Surrogate-model predictions

| formula | method | separation work [J/m²] |
|---|---|---|
| I4/mcm TlInTe2(110) on I-42d CuInSe2(101) | ML-predicted r2SCAN+rVV10 | 0.45 |
| La₂BiO₂(101) grown on ZrW₂(100) | ML-predicted r2SCAN+rVV10 | 2.71 |
| Cmcm ZrSi2(021) on Pm-3m HoTl(110) | ML-predicted r2SCAN+rVV10 | 2.29 |
| Ru(101̄1) grown on Zr₂Ni(101) | ML-predicted r2SCAN+rVV10 | 5.45 |